Task: estimate the ML-r2SCAN+rVV10 result for La3NI3 in No. 11.
Answer: √⟨v_F²⟩ 2.70 ×10⁵ m/s

Task: estimate the ML-r2SCAN result for Co21U2Te6 in No. 225.
Answer: √⟨v_F²⟩ 1.67 ×10⁵ m/s

Q: What does ML-r2SCAN give for GaV4Sn2O in P-6m2?
A: The √⟨v_F²⟩ is 2.88 ×10⁵ m/s.

Task: estimate the ML-r2SCAN result for TiRhPdCu in F-43m.
Answer: √⟨v_F²⟩ 4.23 ×10⁵ m/s

Task: estimate the ML-r2SCAN result for Sr4Cr3Al5 in P-6m2.
Answer: √⟨v_F²⟩ 3.48 ×10⁵ m/s

Task: estimate the ML-r2SCAN result for Cu2Pd7Ga3 in No. 11.
Answer: √⟨v_F²⟩ 6.21 ×10⁵ m/s

Task: estimate the ML-r2SCAN result for RhPd3Se4 in No. 221.
Answer: √⟨v_F²⟩ 3.72 ×10⁵ m/s

Q: What does ML-r2SCAN give for RhCu3Ga3 in P63/m?
A: The √⟨v_F²⟩ is 6.53 ×10⁵ m/s.